Q: What does ML-r2SCAN+rVV10 and r2SCAN give for BaBi2O4 [C2/m]?
A: The hole-polaron binding energy Eb is 227 meV.

Q: What does ML-r2SCAN+rVV10 and r2SCAN give for ZnGa8SeS10 [Cc, #9]?
A: The hole-polaron binding energy Eb is 58 meV.

Q: What does ML-r2SCAN meta-GGA give for Sr2LaGaS5 [Cmc21, #36]?
A: The hole-polaron binding energy Eb is 95 meV.

Q: What does ML-r2SCAN meta-GGA give for Zr2Ru2InSb [I-42d, #122]?
A: The hole-polaron binding energy Eb is 10.1 meV.

Q: What does ML-r2SCAN meta-GGA give for Ba2Sr2Ti2SO7 [C2/m, #12]?
A: The hole-polaron binding energy Eb is 240 meV.

Task: estimate the ML-r2SCAN+rVV10 and r2SCAN result for CsSbO3 [R-3].
Answer: hole-polaron binding energy Eb 306 meV

Q: What does ML-r2SCAN meta-GGA give for BaGaTaO5 [C2/c, #15]?
A: The hole-polaron binding energy Eb is 355 meV.

Q: What does ML-r2SCAN+rVV10 and r2SCAN give for TiSi3S8 [P21212, #18]?
A: The hole-polaron binding energy Eb is 60 meV.

Q: What does ML-r2SCAN+rVV10 and r2SCAN give for SiSeO [Cmmm, #65]?
A: The hole-polaron binding energy Eb is 87 meV.

Q: What does ML-r2SCAN+rVV10 and r2SCAN give for AgScZrS4 [Imma, #74]?
A: The hole-polaron binding energy Eb is 39 meV.

Task: estimate the ML-r2SCAN meta-GGA result for AlSiP3 [Pnma, #62].
Answer: hole-polaron binding energy Eb 12.4 meV

Task: estimate the ML-r2SCAN+rVV10 and r2SCAN result for Sr3Mg9P4N4 [Pm-3m].
Answer: hole-polaron binding energy Eb 61 meV

Task: estimate the ML-r2SCAN+rVV10 and r2SCAN result for AsSe2 [P21].
Answer: hole-polaron binding energy Eb 12.3 meV

Task: estimate the ML-r2SCAN+rVV10 and r2SCAN result for ordered Cs0.5Na0.5InTe2 [P4/mcc, #124].
Answer: hole-polaron binding energy Eb 26.7 meV

Task: estimate the ML-r2SCAN meta-GGA result for YHf3Ti4Sb4IrRu3 [F-43m, #216].
Answer: hole-polaron binding energy Eb 15.4 meV

Task: estimate the ML-r2SCAN meta-GGA result for MnZnNi4O6 [P-3m1, #164].
Answer: hole-polaron binding energy Eb 181 meV

Task: estimate the ML-r2SCAN meta-GGA result for Ni(IO4)F [Pnma, #62].
Answer: hole-polaron binding energy Eb 260 meV

Q: What does ML-r2SCAN meta-GGA give for CeS2 [Pnma]?
A: The hole-polaron binding energy Eb is 43 meV.

Task: estimate the ML-r2SCAN+rVV10 and r2SCAN result for MgSb2S4 [C2/m, #12].
Answer: hole-polaron binding energy Eb 55 meV

Q: What does ML-r2SCAN+rVV10 and r2SCAN give for MgAs2O4 [P31c, #159]?
A: The hole-polaron binding energy Eb is 243 meV.

Q: What does ML-r2SCAN+rVV10 and r2SCAN give for HoLiSe2 [P-421m, #113]?
A: The hole-polaron binding energy Eb is 59 meV.

Q: What does ML-r2SCAN meta-GGA give for SrGaTaO5 [C2/c, #15]?
A: The hole-polaron binding energy Eb is 371 meV.

Q: What does ML-r2SCAN+rVV10 and r2SCAN give for LiC3O3N3Na3Cl [R3m, #160]?
A: The hole-polaron binding energy Eb is 353 meV.

Q: What does ML-r2SCAN+rVV10 and r2SCAN give for BaAg2GeSe2O2 [C2, #5]?
A: The hole-polaron binding energy Eb is 48 meV.